Estimates for ideal, clean interfaces

* C2/m Ti8Se3(001)/P-3m1 Sc2C(01-11) junction: ML-predicted r2SCAN+rVV10 W_sep 2.3 J m-2
* Pm-3m TiTc(110)/P-6m2 NbN(10-12) junction: ML-predicted r2SCAN+rVV10 W_sep 4.4 J m-2
* I-42d CuInTe2(001)/R-3m LaCuO2(01-12) junction: ML-predicted r2SCAN+rVV10 W_sep 0.5 J m-2
* Fm-3m Rh(111)/P6/mmm YB2(10-11) junction: ML-predicted r2SCAN+rVV10 W_sep 4.2 J m-2
* P4mm BaTiO3(100)/P4_2/mnm MnF2(100) junction: ML-predicted r2SCAN+rVV10 W_sep 0.9 J m-2
* Fm-3m SrF2(110)/P4/nmm NaMgAs(101) junction: ML-predicted r2SCAN+rVV10 W_sep 0.9 J m-2
* Pm-3m TmTl(100)/Fm-3m Cs2SnCl6(100) junction: ML-predicted r2SCAN+rVV10 (remark: this method failed a lab check: work of separation) W_sep 1.3 J m-2
* Cmcm YGe(010) on P6/mmm NbB2(10-11): ML-predicted r2SCAN+rVV10 W_sep 2.7 J m-2
* P-3m1 NiTe2(0001)/P6_3/mmc WB2(0001) junction: ML-predicted r2SCAN+rVV10 W_sep 2.6 J m-2
* CuAu(101) on a Sn-terminated Zr2SnC(0001) substrate: ML-predicted r2SCAN+rVV10 (remark: this method has passed no lab check, and failed one on pairs that react) W_sep 2.2 J m-2
* P-62m Pt2Ge(10-11)/P4/mmm NbRu(111) junction: ML-predicted r2SCAN+rVV10 W_sep 4.3 J m-2
* Fm-3m ScS(100)/Fm-3m Co2MnGa(100) junction: ML-predicted r2SCAN+rVV10 W_sep 2.3 J m-2